ML estimates for real and hypothetical materials

O1 Sr1 [Fm-3m, #225], lithium substitutional on strontium (Li_Sr) by ML-r2SCAN with HSE06 band edges (remark: further charges may be stable) -> acceptor ionization energy (−/0) 0.9 eV
GaN(000-1) covered by Pt2Sn3 by ML-r2SCAN with HSE06 band edges (remark: this method failed a lab check) -> n-type Schottky barrier height 1.7 eV
Ag(001)/orthorhombic perovskite-type YAlO3(001) stack by ML-r2SCAN+rVV10 (remark: this method failed a lab check) -> reversible work per unit area to separate the interface into two free surfaces 0.9 J m⁻²
InSb/ZnCdS (Zn fraction 0.625) heterojunction grown on ZnSe(001) by ML-HSE06+SOC (remark: this method failed a lab check) -> valence band offset of InSb with respect to Zn0.625Cd0.375S 2.5 eV
Ge1 Ir1 Nb1 [F-43m, #216] by ML-DFT-r2SCAN -> electron effective mass 0.26 m0
F7 P1 Si1 [P213, #198] by ML-r2SCAN+rVV10 -> electron effective mass 4 m0
glassy zinc indium hafnium oxide (Zn0.39In0.36Hf0.25O1.43) by ML-r2SCAN+rVV10 (remark: a learned potential made the glass) -> energy of formation ΔEf -2.3 eV atom⁻¹
Cu5 Mn1 [P-3m1, #164] by ML-DFT-r2SCAN -> shear modulus G 53 GPa
Fe1 Nb1 Ni1 Rh1 [Pmmm, #47] by ML-DFT-r2SCAN -> plasma frequency ωp 4.2 eV
Hg3 O2 Ti6 [C2/m, #12], O_i migration, path: the easiest by ML-r2SCAN on a learned potential's paths -> migration barrier Em 1.4 eV
VCoSi on 4H-SiC(000-1) by ML-r2SCAN with HSE06 band edges (remark: this method failed a lab check) -> n-type Schottky barrier height 1.5 eV
Fe8 H14 Na2 O12 [P21/c, #14] by ML-r2SCAN and r2SCAN+rVV10 -> static dielectric constant ε0 9
Nb12 Pb1 Se16 [P-1, #2] by ML-r2SCAN+rVV10 -> plasma frequency ωp 1.4 eV
Au1 In2 La1 Rh1 [P4/nmm, #129] by ML-DFT-r2SCAN -> plasma frequency ωp 4.1 eV
Bi1 La2 O12 V3 [C2/c, #15] by ML-DFT-HSE06 -> estimated VBM–CBM gap 4.3 eV
Cd1 K2 Se3 Sn1 Te1 [Cm, #8], hydrogen in an interstitial position (H_i), in the growth limit that most favours this defect by ML-r2SCAN with HSE06 band edges (remark: further charges may be stable) -> formation energy for EF in the middle of the band gap 1.4 eV
amorphous Co67Nb24Bi9 oxide by ML-r2SCAN+rVV10 (remark: a learned potential made the glass) -> energy of formation ΔEf -2.1 eV atom⁻¹
BL Sc2GeI2 by ML-r2SCAN+rVV10 (remark: this method failed a lab check) -> energy per unit area required to separate the layers 0.25 J m⁻²
Be13 Sr1 (100) surface [Fm-3c, #226] by ML-DFT-r2SCAN -> surface formation energy 1.9 J m⁻²
ZrOs2 on β-Ga2O3(001) by ML-DFT-r2SCAN -> interfacial energy per unit area (γ_int) -0.7 J m⁻²
CdSe/HgMgS (Hg fraction 0.125) heterojunction grown on GaAs(110) by ML-HSE06+SOC (remark: this method failed a lab check) -> conduction band offset of Hg0.125Mg0.875S with respect to CdSe 0.8 eV
Rb2NaSbF6 [P1] by ML-DFT-r2SCAN -> static dielectric constant ε0 8
glassy Hf-Sr-O (cation ratio Hf:Sr = 90:10) by ML-r2SCAN+rVV10 (remark: a learned potential made the glass) -> energy of formation ΔEf -3.7 eV atom⁻¹
ordered BeTe0.75Se0.25 [P-4m2, #115], lithium substitutional on beryllium (Li_Be) by ML-DFT-HSE06 (remark: further charges may be stable) -> acceptor ionization energy (−/0) 0.1 eV